Rough figures, taken from calculations and perturbed at random.

Checked the approximate DFT-r2SCAN binding energy for La_Zr (q = 0) + Sc_Zr (q = 0) -> (La_Zr-Sc_Zr) (q = 0) (isolated defects minus complex) for a complex of scandium substituting for zirconium and lanthanum substituting for zirconium in monoclinic zirconium oxide (#14) (remark: the host may rearrange around La_Zr–Sc_Zr(0)) and got about 0.68 eV.
Note that the approximate DFT-r2SCAN valence band lineup (Si0.5Ge0.5 measured from Ge) for the interface of Si0.5Ge0.5 on Ge(001) (remark: the alloy is an ordered stand-in) is -0.13 eV.
Density functional theory with approximate r2SCAN with HSE06 band edges puts the E_c − E_F at the interface for the interface between TiSi and O-terminated diamond (111) (remark: this method failed its lab check) at about 2.76 eV.
For reference, the approximate DFT-r2SCAN barrier to long-range migration in three dimensions for Ru_i diffusion in 3C-silicon carbide (charge state +2) is 3.17 eV.
For a system consisting of a complex of lanthanum substituting for hafnium and carbon substituting for oxygen in HZO (#7, chemically ordered alloy), the approximate DFT-HSE06 metastable trap depth E_c − E_t (+/0) is 2.13 eV.
Here the E_F − E_v at the interface for the interface between TiNi and ZnTe (110) (remark: this method failed its lab check) is given by approximate r2SCAN with HSE06 band edges as 1.4 eV.
The approximate DFT-r2SCAN prediction for the GB segregation free energy of Li dissolved in W at 700 K is -0.9 eV.
If approximate DFT-r2SCAN is used for a complex of an oxygen vacancy and niobium substituting for zirconium in monoclinic zirconium oxide, the resulting minimum computed energy of the pair at 4.91 Å relative to the pair at its shortest separation (total charge +3) is 0.18 eV.
Based on approximate r2SCAN+rVV10 with HSE06 band edges, the conduction band lineup (Sb2Se3 measured from Sr2Nb2O7) for Sb2Se3 (100) on a Sr2Nb2O7 (010) substrate is estimated at -0.71 eV.
Turning to the tin impurity occupying silicon site 1 in plane 5, surrounded by 4 Si, at an amorphous Ti0.50Si0.50 contact on silicon (sample 1), the approximate r2SCAN (VASP, relaxed) change in n-type Schottky barrier height amounts to 0.1 eV.
